tetragonal CoPt6Cu [P4/mmm]; ML-DFT (r2SCAN); formation energy per atom: -0.13 eV atom⁻¹
orthorhombic CaMgSr2Pd4 [Amm2]; ML-DFT (r2SCAN); estimated E_g: 0.00 eV